Surrogate-model predictions

1. quartz-type GeO2, In_Ge-Na_i pair: ML-HSE06 binding energy of the pair in charge state +1 0.4 eV
2. GaSb (space group F-43m), -1 state of the interstitial Au atom, zinc-blende: ML-predicted r2SCAN migration barrier 0.67 eV
3. Hf0.5Zr0.5O2 in hafnia's polar orthorhombic form, with Hf and Zr in alternate (001) planes, B-on-Hf substitution adjacent to Sr at a site normally held by Hf: surrogate HSE06 binding energy of the pair in charge state 0 1.8 eV
4. CaF2 (space group Fm-3m), Sn substituting for Ca and one Cl atom in place of a host F atom on neighbouring sites: ML-HSE06 neutral-state association energy 0.7 eV
5. monoclinic HfO2, Sr_Hf substitutional defect and substitutional Al on the Hf site on neighbouring sites: estimated HSE06 charge-conserving binding energy for Al_Hf(-1) + Sr_Hf(-2) → Al_Hf–Sr_Hf(-3) 0.22 eV
6. silicon, germanium substituting for silicon paired with a vacancy on the silicon site: ML-HSE06 (remark: shallow levels aren't counted) +1/0 ionization level above the VBM 0.21 eV
7. wurtzite GaN, Y on the Ga sublattice immediately neighbouring one N atom in an interstitial position: surrogate HSE06 (remark: shallow levels aren't counted) energy of the +3/+2 transition below the conduction band bottom 3.11 eV
8. zinc-blende InP (space group F-43m), Mg at a site normally held by In in the first coordination shell of substitutional Si on the P site: estimated HSE06 binding energy in the neutral charge state 0.09 eV